Calculated results with some random noise added

| Crystal | Space group | System | Functional | Remark | Result |
|---|---|---|---|---|---|
| Ge-I | - | substitutional P adjacent to substitutional Si | approximate HSE | - | pairing energy (positive if bound) for neutral pair from neutral constituents 0.27 eV |
| HfZrO4 | Pc | Ta dopant on a Hf site adjacent to a native O interstitial, ordered arrangement of the alloy atoms | approximate HSE | the host may rearrange around Ta_Hf–O_i(-4); some electrons of Ta_Hf–O_i(-4) may be the host's own | pairing energy (positive if bound) for Ta_{Hf}′′ + O_{i}′′ ⇌ (Ta_{Hf}–O_{i})′′′′ 0.46 eV |
| alpha-GaN | - | Al dopant on a Ga site adjacent to a Si dopant on a Ga site | approximate HSE | - | pairing energy (positive if bound) for Fermi level at the conduction band minimum -0.15 eV |
| rutile GeO2 | P42/mnm | Sb on Ge's site next to a vacancy of Ge | approximate HSE | the host may rearrange around Sb_Ge–v_Ge(0); the host may rearrange around v_Ge(-1); v_Ge can rearrange into a lower defect | pairing energy (positive if bound) for Sb_{Ge}• + Vac_{Ge}′ ⇌ (Sb_{Ge}–Vac_{Ge})× 0.85 eV |